Rough figures, taken from calculations and perturbed at random

fluorite CaF$_{2}$, F$_{i}$-Y$_{Ca}$ complex by approximate HSE06 -> association energy (positive if bound) for neutral pair from neutral constituents 7.81 eV
4H-SiC (P63mc), As on Si's site next to interstitial C by approximate HSE06 -> acceptor level (0/−1) above E$_{v}$ 2.17 eV
HfO$_{2}$ (Pca2$_{1}$), Sr$_{Hf}$-C$_{O}$ complex by approximate HSE06 (remark: C_O–Sr_Hf(+5) has rearranged away from the named sites; C_O–Sr_Hf(+5) may not be converged; the host may rearrange around C_O(+6); C_O(+6) may not be converged; the host may rearrange around Sr_Hf(+2)) -> association energy (positive if bound) for Fermi level at the host's own trapped hole's level 0.22 eV
hexagonal BN, H$_{i}$-B$_{N}$ complex by approximate HSE06 -> association energy (positive if bound) for B$_{N}^{0}$ + H$_{i}^{+1}$ ⇌ (B$_{N}$–H$_{i}$)$^{+1}$ 0.68 eV
theta-Al$_{2}$O$_{3}$, Mg$_{Al}$-Hf$_{Al}$ complex by approximate HSE06 -> association energy (positive if bound) for Fermi energy at the valence band edge 0.16 eV
cubic Y$_{2}$O$_{3}$, H$_{i}$-Zr$_{Y}$ complex by approximate HSE06 -> association energy (positive if bound) for Zr$_{Y}^{-1}$ + H$_{i}^{-1}$ ⇌ (Zr$_{Y}$–H$_{i}$)$^{-2}$ 0.17 eV
monoclinic ZrO$_{2}$, F$_{i}$-Si$_{Zr}$ complex by approximate HSE06 (remark: Si_Zr–F_i(+1) can rearrange into a lower defect; Si_Zr–F_i can rearrange into a lower defect; the host may rearrange around Si_Zr–F_i(+1); the host may rearrange around F_i(0); F_i can rearrange into a lower defect) -> association energy (positive if bound) for Si$_{Zr}^{+1}$ + F$_{i}^{0}$ ⇌ (Si$_{Zr}$–F$_{i}$)$^{+1}$ 0.78 eV
HfZrO$_{4}$ (Pc), V$_{Hf}$-Ta$_{Hf}$ complex, an ordered alloy by approximate HSE06 (remark: the host may rearrange around Ta_Hf–v_Hf(0); v_Hf(0) can rearrange into a lower defect; the host may rearrange around v_Hf(0); v_Hf can rearrange into a lower defect) -> association energy (positive if bound) for neutral pair from neutral constituents 3.22 eV
anatase TiO$_{2}$, Y$_{Ti}$-Mg$_{Ti}$ complex by approximate HSE06 (remark: the host may rearrange around Mg_Ti–Y_Ti(+1); a lower state of Mg_Ti–Y_Ti(+1) may be missing; the host may rearrange around Mg_Ti–Y_Ti(0)) -> donor level (+1/0) below E$_{c}$ 2.99 eV
zircon-type HfSiO$_{4}$, Ti$_{Hf}$-Al$_{Si}$ complex by approximate HSE06 -> association energy (positive if bound) for Fermi energy at the valence band edge 0.44 eV
Ge (Fd$\bar{3}$m), Ga$_{i}$ migration, diamond-cubic, q = +1 by approximate r2SCAN -> 3D migration energy barrier E$_{m}$ 0.96 eV
monoclinic Ga$_{2}$O$_{3}$, Cl$_{O}$-Ca$_{Ga}$ complex by approximate HSE06 -> donor level (+1/0) above E$_{v}$ 0.48 eV
CoSi$_{2}$ (Fm$\bar{3}$m), F$_{i}$ migration, fluorite-type by approximate r2SCAN (remark: The final single points moved r2SCAN's barrier by -0.30 eV, so it depends on the k-points, or on which electronic state a run finds) -> 3D migration energy barrier E$_{m}$ 1.38 eV
ZnSe (F$\bar{4}$3m), N$_{i}$ migration, zinc-blende, q = 0, unpaired electrons: 1 by approximate r2SCAN -> 3D migration energy barrier E$_{m}$ 1.65 eV
wurtzite GaN (P6$_{3}$mc), V$_{N}$-Ge$_{Ga}$ complex by approximate HSE06 -> double donor level (+2/+1) above E$_{v}$ 1.9 eV
InP (F-43m), Se migration by the vacancy mechanism, zinc-blende, on P's site, paired with a vacancy of P, charge 0 by approximate HSE06 -> 3D migration energy barrier E$_{m}$ 2.09 eV
Pt (Fm$\bar{3}$m), O$_{i}$ migration, fcc by approximate r2SCAN -> 3D migration energy barrier E$_{m}$ 1.69 eV
AlN (P6$_{3}$mc), Br$_{i}$ migration, wurtzite, q = -1 by approximate HSE06 (remark: r2SCAN's barrier changed by +0.30 eV from the smaller supercell to the larger, so it may not be converged in the cell's size) -> energy barrier for migration within the (0 0 1) plane 1.27 eV
Nb (Im$\bar{3}$m), diffusion of Nb-site Al via Nb vacancies, bcc by approximate r2SCAN -> 3D migration energy barrier E$_{m}$ 0.32 eV
hexagonal La$_{2}$O$_{3}$ (P$\bar{3}$m1), V$_{O}$-F$_{O}$ complex by approximate HSE06 -> association energy (positive if bound) for Fermi energy at the conduction band edge 0.49 eV
2H-WSe2 (P63/mmc), O on Se's site next to Re on W's site by approximate HSE06 -> donor level (+1/0) above E$_{v}$ 0.95 eV
TiN (Fm$\bar{3}$m), C$_{i}$ migration, rock-salt by approximate r2SCAN -> 3D migration energy barrier E$_{m}$ 2.61 eV
ZB GaAs, H$_{i}$-V$_{Ga}$ complex by approximate HSE06 (remark: v_Ga–H_i can rearrange into a lower defect; v_Ga can rearrange into a lower defect) -> association energy (positive if bound) for neutral pair from neutral constituents 3.3 eV
rutile SnO2 (P42/mnm), Ta on Sn's site next to Zn on Sn's site by approximate HSE06 -> acceptor level (0/−1) above E$_{v}$ 0.99 eV
InGaZnO4 (P2/m), vacancy of Ga next to interstitial H, an ordered alloy by approximate HSE06 (remark: v_Ga can rearrange into a lower defect) -> association energy (positive if bound) for V$_{Ga}^{-3}$ + H$_{i}^{+1}$ ⇌ (V$_{Ga}$–H$_{i}$)$^{-2}$ 2.86 eV
NiSi (Pnma), diffusion of Ni-site Ti via Ni vacancies, orthorhombic by approximate r2SCAN (remark: The lowest form has the vacancy as far from the guest as the definition allows, so they may repel, and be kept together only by the definition) -> migration barrier along [0 1 0] 1.9 eV
Mo (Im-3m), Ti migration by the vacancy mechanism, bcc, on Mo's site, paired with a vacancy of Mo by approximate r2SCAN -> 3D migration energy barrier E$_{m}$ 1.34 eV
cubic BAs (F$\bar{4}$3m), V$_{As}$-Be$_{B}$ complex by approximate HSE06 (remark: Be_B–v_As(-1) can rearrange into a lower defect; Be_B–v_As can rearrange into a lower defect) -> acceptor level (0/−1) above E$_{v}$ 1.12 eV
MgO (Fm$\bar{3}$m), Ga$_{Mg}$-Al$_{Mg}$ complex by approximate HSE06 -> association energy (positive if bound) for Fermi energy at the valence band edge -0.73 eV
sinoite (Si$_{2}$N$_{2}$O), N$_{O}$-C$_{N}$ complex by approximate HSE06 -> association energy (positive if bound) for neutral pair from neutral constituents 0.16 eV
GeO$_{2}$ (P3$_{1}$21), diffusion of O-site Cl via O vacancies, α-quartz, q = +1 by approximate HSE06 -> migration barrier along [0 0 1] 3.4 eV
alpha-quartz SiO$_{2}$, H$_{i}$-N$_{O}$ complex by approximate HSE06 -> association energy (positive if bound) for N$_{O}^{0}$ + H$_{i}^{+1}$ ⇌ (N$_{O}$–H$_{i}$)$^{+1}$ 0.74 eV